Estimated by a model fitted to DFT

Crystal & Functional & Remark & Interfacial work of separation [J/m²] \\
\hline
NbSb₂ (10-1) (C2/m) on top of LaGa₂ (0001) (P6/mmm) & ML-estimated r2SCAN+rVV10 & - & 2.2 \\
LaRh (001) (Cmcm) on top of LaGaO₃ (110) (Pnma) & ML-estimated r2SCAN+rVV10 & this method failed a lab check: work of separation & 2.03 \\
Ag₂BaS₂ (0001) (P-3m1) on top of CeO₂ (111) (Fm-3m) & ML-estimated r2SCAN+rVV10 & - & 0.63 \\
Li₂AgSb (110) (F-43m) on top of BeO (11-20) (P6₃mc) & ML-estimated r2SCAN+rVV10 & - & 0.56 \\